Surrogate-model predictions

## trigonal CaCd2Sb2 (01-11)/cubic C (111)
surrogate r2SCAN+rVV10 results
separation work: 2.23 J/m²